Surrogate-model predictions

Formula & Space group & Case & Theory & Remark & Result \\
\hline
alpha-quartz SiO$_2$ & - & $\mathrm{Be_{Si}}$-$\mathrm{P_{Si}}$ complex & ML-estimated HSE06 & - & binding energy (positive if they attract) (between neutral defects) 5.9 eV \\
wurtzite GaN & P63mc & Br on N's site next to interstitial Na & ML-estimated HSE06 & - & binding energy (positive if they attract) (Br_N(0) + Na_i(+1) → Br_N–Na_i(+1)) 0.18 eV \\
beta-Ga2O3 & C2/m & Ti on Ga's site next to interstitial Fe & estimated HSE06 & - & binding energy (positive if they attract) (Ti_Ga(+1) + Fe_i(+2) → Ti_Ga–Fe_i(+3)) -0.8 eV \\
alpha-BeO & - & $\mathrm{Mg_{Be}}$-$\mathrm{Si_{O}}$ complex & surrogate HSE06 & - & binding energy (positive if they attract) (Fermi level at the valence band's top) 0.67 eV \\
wurtzite AlN & - & vacancy-mediated S diffusion on the N sublattice, q = +4 & ML-HSE06 & - & migration barrier 2.87 eV \\
α-quartz GeO$_2$ & P3$_1$21 & $\mathrm{Y_{Ge}}$-$\mathrm{C_{i}}$ complex & ML-estimated HSE06 & shallow levels aren't counted & transition level above valence band (0/-1) 4.08 eV \\
HfO2 & Pca21 & Mg on Hf's site next to interstitial Co & ML-estimated HSE06 & - & binding energy (positive if they attract) (Fermi level at the conduction band's bottom) -0.17 eV \\
α-Al2O3 & R-3c & Be on Al's site next to C on Al's site & ML-estimated HSE06 & shallow levels aren't counted & transition level above valence band (+2/+1) 0.84 eV \\
monoclinic ZrO$_2$ & P2$_1$/c & $\mathrm{La_{Zr}}$-$\mathrm{Na_{Zr}}$ complex & estimated HSE06 & - & binding energy (positive if they attract) (La_Zr(-1) + Na_Zr(-3) → La_Zr–Na_Zr(-4)) -0.33 eV \\
cubic InP & F$\bar{4}$3m & $\mathrm{As_{P}}$-$\mathrm{P_{In}}$ complex & ML-estimated HSE06 & - & binding energy (positive if they attract) (between neutral defects) 0.6 eV \\
c-Si & - & $\mathrm{As_{Si}}$-$\mathrm{Fe_{i}}$ complex & estimated HSE06 & shallow levels aren't counted & transition level above valence band (+2/+1) 0.29 eV \\
4H-SiC & - & $\mathrm{S_{C}}$-$\mathrm{Co_{i}}$ complex & estimated HSE06 & - & binding energy (positive if they attract) (S_C(0) + Co_i(0) → S_C–Co_i(0)) 0.91 eV \\
cuprite Cu$_2$O & - & interstitial Zr diffusion, q = 0 & ML-r2SCAN & - & migration barrier 0.64 eV \\
zinc-blende SiGe & - & $\mathrm{Au_{Si}}$-$\mathrm{Ga_{Si}}$ complex, an ordered alloy & ML-estimated HSE06 & shallow levels aren't counted & transition level above valence band (-1/-2) 0.63 eV \\
2H-MoS$_2$ & - & $\mathrm{B_{Mo}}$-$\mathrm{P_{S}}$ complex & surrogate HSE06 & - & binding energy (positive if they attract) (B_Mo(-2) + P_S(-1) → B_Mo–P_S(-3)) -0.44 eV \\
cubic Sc$_2$O$_3$ & Ia$\bar{3}$ & $\mathrm{Mg_{Sc}}$-$\mathrm{Te_{O}}$ complex & ML-predicted HSE06 & - & binding energy (positive if they attract) (Mg_Sc(-1) + Te_O(+2) → Mg_Sc–Te_O(+1)) 1.6 eV \\
c-In$_2$O$_3$ & - & $\mathrm{As_{O}}$-$\mathrm{Br_{O}}$ complex & ML-predicted HSE06 & - & binding energy (positive if they attract) (As_O(-1) + Br_O(+1) → As_O–Br_O(0)) 0.64 eV \\
cubic Y2O3 & Ia-3 & Fe on Y's site next to Ge on Y's site & ML-predicted HSE06 & shallow levels aren't counted & transition level below conduction band (-2/-3) 0.33 eV \\
zircon-type ZrSiO$_4$ & - & interstitial I diffusion, q = +1 & ML-predicted HSE06 & - & migration barrier 0.29 eV \\
Si$_2$N$_2$O & Cmc2$_1$ & $\mathrm{Na_{Si}}$-$\mathrm{V_{N}}$ complex & surrogate HSE06 & - & binding energy (positive if they attract) (Na_Si(-2) + v_N(0) → Na_Si–v_N(-2)) 4.62 eV \\
antiferrodistortive SrTiO$_3$ & - & $\mathrm{Mn_{Ti}}$-$\mathrm{V_{O}}$ complex & ML-estimated HSE06 & - & binding energy (positive if they attract) (Mn_Ti(-2) + v_O(+2) → Mn_Ti–v_O(0)) 0.33 eV \\
alpha-SnO & P4/nmm & $\mathrm{Be_{Sn}}$-$\mathrm{Cd_{Sn}}$ complex & ML-predicted HSE06 & - & binding energy (positive if they attract) (Be_Sn(0) + Cd_Sn(0) → Be_Sn–Cd_Sn(0)) 0.31 eV \\
wurtzite ZnO & - & $\mathrm{Be_{Zn}}$-$\mathrm{S_{O}}$ complex & surrogate HSE06 & shallow levels aren't counted & transition level above valence band (+2/+1) 0.21 eV \\
diamond-cubic Ge & Fd-3m & B on Ge's site next to interstitial K & surrogate HSE06 & - & binding energy (positive if they attract) (Fermi level at mid-gap) 0.29 eV \\
β-Si$_3$N$_4$ & - & interstitial Zr diffusion, q = 0 & estimated r2SCAN & - & migration barrier 0.65 eV \\
fluorite-type CaF$_2$ & - & interstitial Al diffusion, q = -1 & ML-r2SCAN & - & migration barrier 0.9 eV \\
c-BN & - & $\mathrm{Hf_{B}}$-$\mathrm{Zr_{B}}$ complex & ML-HSE06 & - & binding energy (positive if they attract) (Fermi level at mid-gap) -0.32 eV \\
ordered ferroelectric HfZrO$_4$ & - & interstitial Sr diffusion, q = +2 & ML-predicted HSE06 & - & migration barrier 2.05 eV \\
zinc-blende ZnSe & F$\bar{4}$3m & $\mathrm{F_{i}}$-$\mathrm{F_{i}}$ complex & ML-estimated HSE06 & - & binding energy (positive if they attract) (F_i(0) + F_i(0) → F_i–F_i(0)) 1.07 eV \\
C54 TiSi$_2$ & - & vacancy-mediated O diffusion on the Si sublattice & surrogate r2SCAN & - & migration barrier 1.05 eV \\
rutile SnO2 & P42/mnm & Mo on Sn's site next to Ta on Sn's site & ML-HSE06 & - & binding energy (positive if they attract) (Mo_Sn(0) + Ta_Sn(+1) → Mo_Sn–Ta_Sn(+1)) 0.21 eV \\
cubic CdTe & - & $\mathrm{N_{Te}}$-$\mathrm{F_{i}}$ complex & ML-predicted HSE06 & shallow levels aren't counted & transition level above valence band (0/-2) 0.76 eV \\